Output of a DFT surrogate for known or invented materials (not calculations)

Calculations on triclinic Al₂CaTe₄ (space group No. 2) with ML-r2SCAN and r2SCAN+rVV10 yield a static permittivity of 10.6.

With ML-r2SCAN and HSE06, we obtain for rhombohedral Al₂Hg₃Se₆ (space group No. 146) a static permittivity of 14.1.

Calculations on TiTaFeO6 (space group P42nm) with ML-r2SCAN, with HSE06's ε∞ yield a static permittivity of 65.2.

Calculations on tetragonal Zn₃BeSr₂Si₃O₁₂ (space group No. 81) with ML-r2SCAN+U, with HSE06's ε∞ yield a static permittivity of 9.0.

With ML-r2SCAN and PBEsol, we obtain for triclinic In₂Sc₄O₉ (space group No. 2) a static permittivity of 17.3.

With ML-PBE0, we obtain for triclinic MgCaSb₄O₈ (space group No. 1) a static permittivity of 11.4.

With ML-r2SCAN and r2SCAN+rVV10, we obtain for tetragonal InCsTe₂ (space group No. 122) a static permittivity of 9.3.

Calculations on orthorhombic TmGdO₃ (space group No. 62) with ML-PBE0 yield a static permittivity of 31.3.

Calculations on triclinic Cd₁₅Y₂La₃As₁₅ (space group No. 1) with ML-DFT-r2SCAN yield a static permittivity of 29.6.

With ML-r2SCANh, we obtain for Na2Ti3O7-type lithium trititanate a static permittivity of 21.9.

With ML-DFT-r2SCAN, we obtain for CsTlHfF6 (space group P312) a static permittivity of 8.3.

Calculations on NH4KMnP2O7·3H2O (space group Cc) with ML-r2SCAN+U and HSE06 yield a static permittivity of 6.49.

Calculations on AuScO3 (space group Cmmm) with ML-DFT-r2SCAN yield a static permittivity of 17.6.

Calculations on orthorhombic MgNa₂Si₂O₆ (space group No. 43) with ML-DFT-r2SCAN yield a static permittivity of 5.74.

Calculations on trigonal AlSiTe₃ (space group No. 162) with ML-r2SCAN+rVV10 yield a static permittivity of 13.4.

With ML-DFT-r2SCAN, we obtain for tetragonal Ga₃LaO₆ (space group No. 142) a static permittivity of 14.2.

With ML-r2SCANh, we obtain for rhombohedral Mo₂NdPrN₆ (space group No. 146) a static permittivity of 53.0.

With ML-DFT-r2SCAN, we obtain for monoclinic Rb₃HgO₅P (space group No. 8) a static permittivity of 5.92.

With ML-r2SCAN+rVV10, we obtain for trigonal ordered Cs₀.₅Rb₀.₅PbAs (space group No. 156) a static permittivity of 15.0.

Calculations on SmY3Fe4O12 (space group Im-3) with ML-r2SCAN+U and HSE06 yield a static permittivity of 32.7.

Calculations on MgSiP2 (space group P41212) with ML-r2SCANh yield a static permittivity of 9.4.

Calculations on triclinic InGd₂RbCl₈ (space group No. 2) with ML-r2SCAN+rVV10 and HSE06 yield a static permittivity of 10.3.

With ML-r2SCAN+U and HSE06, we obtain for cubic FeZrF₆ (space group No. 225) a static permittivity of 5.76.

Calculations on orthorhombic Pt₂CuCaO₆ (space group No. 65) with ML-DFT-r2SCAN yield a static permittivity of 12.0.